Calculated results with some random noise added

| Crystal | Space group | Case | Method | Remark | Result |
|---|---|---|---|---|---|
| hexagonal La<sub>2</sub>O<sub>3</sub> | - | Sr incorporated on the La sublattice paired with Si incorporated on the La sublattice (Sr<sub>La</sub>–Si<sub>La</sub>) | approximate HSE06 hybrid DFT | - | E<sub>bind</sub> (positive means attraction) for (Si<sub>La</sub>–Sr<sub>La</sub>)<sup>•</sup> from Si<sub>La</sub><sup>•</sup> + Sr<sub>La</sub><sup>×</sup> 0.63 eV |
| wurtzite GaN | #186 | Sc incorporated on the Ga sublattice paired with C incorporated on the Ga sublattice (Sc<sub>Ga</sub>–C<sub>Ga</sub>) | approximate HSE06 hybrid DFT | - | E<sub>bind</sub> (positive means attraction) for E<sub>F</sub> at the VBM 0.79 eV |
| diamond-cubic Ge | - | Li in an interstitial position paired with a substitutional C dopant (Li<sub>i</sub>–C<sub>Ge</sub>) | approximate HSE06 hybrid DFT | - | E<sub>bind</sub> (positive means attraction) for (C<sub>Ge</sub>–Li<sub>i</sub>)<sup>•</sup> from C<sub>Ge</sub><sup>×</sup> + Li<sub>i</sub><sup>•</sup> 0.14 eV |
| α-Al<sub>2</sub>O<sub>3</sub> | #167 | Zr incorporated on the Al sublattice paired with Y incorporated on the Al sublattice (Zr<sub>Al</sub>–Y<sub>Al</sub>) | approximate HSE06 hybrid DFT | some electrons of Y_Al–Zr_Al(-3) may be the host's own | E<sub>bind</sub> (positive means attraction) for (Y<sub>Al</sub>–Zr<sub>Al</sub>)′′′ from Y<sub>Al</sub><sup>×</sup> + Zr<sub>Al</sub>′ + 2 e⁻ 1.21 eV |
| wurtzite AlN | #186 | Ti incorporated on the Al sublattice paired with Sc incorporated on the Al sublattice (Ti<sub>Al</sub>–Sc<sub>Al</sub>) | approximate HSE06 hybrid DFT | - | E<sub>bind</sub> (positive means attraction) for (Sc<sub>Al</sub>–Ti<sub>Al</sub>)<sup>•</sup> from Sc<sub>Al</sub><sup>×</sup> + Ti<sub>Al</sub><sup>•</sup> -0.04 eV |
| alpha-quartz GeO<sub>2</sub> | #152 | H in an interstitial position paired with P incorporated on the Ge sublattice (H<sub>i</sub>–P<sub>Ge</sub>) | approximate HSE06 hybrid DFT | the host may rearrange around P_Ge–H_i(0) | E<sub>bind</sub> (positive means attraction) for neutral pair from neutral constituents 1.88 eV |
| zinc-blende GaAs | F-43m | Sn on Ga's site next to Te on As's site | approximate HSE06 hybrid DFT | - | E<sub>bind</sub> (positive means attraction) for E<sub>F</sub> at midgap -0.46 eV |
| diamond cubic Si | #227 | Si vacancy paired with a substitutional As dopant (V<sub>Si</sub>–As<sub>Si</sub>) | approximate HSE06 hybrid DFT | the host may rearrange around v_Si(-2) | E<sub>bind</sub> (positive means attraction) for E<sub>F</sub> at the CBM 2.27 eV |
| tetragonal SrTiO3 | I4/mcm | Mg on Ti's site next to Nb on Ti's site | approximate HSE06 hybrid DFT | sensitive to the host's soft mode; the perfect host can distort, which the reference lacks; the host may rearrange around Mg_Ti–Nb_Ti(+1); the host may rearrange around Mg_Ti(0) | E<sub>bind</sub> (positive means attraction) for (Mg<sub>Ti</sub>–Nb<sub>Ti</sub>)<sup>•</sup> from Mg<sub>Ti</sub><sup>×</sup> + Nb<sub>Ti</sub><sup>•</sup> 0.27 eV |
| bixbyite In<sub>2</sub>O<sub>3</sub> | #206 | F in an interstitial position paired with Sn incorporated on the In sublattice (F<sub>i</sub>–Sn<sub>In</sub>) | approximate HSE06 hybrid DFT | F_i can rearrange into a lower defect | E<sub>bind</sub> (positive means attraction) for neutral pair from neutral constituents 1.61 eV |
| rhombohedral LaAlO<sub>3</sub> | #167 | N incorporated on the O sublattice paired with F incorporated on the O sublattice (N<sub>O</sub>–F<sub>O</sub>) | approximate HSE06 hybrid DFT | - | E<sub>bind</sub> (positive means attraction) for neutral pair from neutral constituents 3.72 eV |
| HfZrO4 | Pc | vacancy of Zr next to interstitial H, an ordered alloy | approximate HSE06 hybrid DFT | the host may rearrange around v_Zr–H_i(0); the host may rearrange around v_Zr(-1); v_Zr can rearrange into a lower defect | E<sub>bind</sub> (positive means attraction) for (V<sub>Zr</sub>–H<sub>i</sub>)<sup>×</sup> from V<sub>Zr</sub>′ + H<sub>i</sub><sup>•</sup> 1.48 eV |